Estimates, from a fitted model

ML-estimated volume per atom [Å³]:
Ga₂Pt₇O₆ | 12.56
Y₀.₄₉Ta₀.₅₁N | 12.01
I4/mmm Te₂V₅ | 16.34
Pnnn CuSi(OH)₆ | 8.43
Cmc21 CuNiF4 | 11.18
P₄Rh₂C₆NO₁₄ | 15.81
Li₂CoP₄H₁₆C₂O₁₆ | 9.46
La₆AlSe₁₀ | 26.7
GaNiCCl₄O | 23.5
K5Pd3Ni4F19 | 14.16
Gd₂Ni(SO₄)₂(RuO₃)₂ | 12.54
Fe₃GaC | 10.84
P2₁/c GaH₁₂N₃F₆ | 8.04
HfMg₂.₈₅Pt₀.₁₅B₂ | 15.17
Fm3̄m Ag₀.₉₃Sc₀.₀₇ | 17.25
CaGaLuO₄ | 13.41